{"formula": "La2O2S(0001) grown on GdGaO3(001)", "xc": "ML-r2SCAN+rVV10", "remark": "this method failed a lab check", "interfacial work of separation [J/m^2]": 1.52}
{"formula": "In0.1875Al0.8125As0.5625Sb0.4375/GaAs0.0625Sb0.9375 on InP(001)", "xc": "ML-HSE06 + SOC", "remark": "this method failed a lab check", "conduction-band offset (GaAs0.0625Sb0.9375 minus In0.1875Al0.8125As0.5625Sb0.4375) [eV]": -0.08}
{"formula": "rhombohedral CsTi4S8", "sg": "R-3m, No. 166", "xc": "ML-r2SCAN", "resistivity ρ at 300 K [uOhm cm]": 110}
{"formula": "interface between BeY and a-SiO2", "xc": "ML-r2SCAN", "remark": "a learned potential made the glass", "ideal work of separation with unrelaxed surfaces [J/m^2]": 3.02}
{"formula": "TeO3(01-12)/InP(100) heterojunction, coincidence cell 2", "xc": "ML-r2SCAN+rVV10 with HSE06 band edges", "valence-band offset (TeO3 minus InP) [eV]": -2.34}
{"formula": "orthorhombic Cs12AlIr3F28", "sg": "Immm, No. 71", "xc": "ML-HSE06", "predicted energy band gap [eV]": 1.61}
{"formula": "non-crystalline La0.43Al0.34Te0.21Ti0.02Ox", "xc": "ML-r2SCAN", "remark": "a learned potential made the glass", "predicted E_gap (incl. tail states) [eV]": 3.35}
{"formula": "amorphous As27Sb24Si10S35Te4", "xc": "an ML model of a learned potential", "density ρ [g/cm3]": 3.93}